| Formula | Space group | Functional | Remark | Highest optical phonon frequency at Γ [1/cm] |
|---|---|---|---|---|
| K₄Rb₂Sn₃F₁₈ | P1̄, No. 2 | ML-r²SCAN0 | without LO-TO splitting | 611 |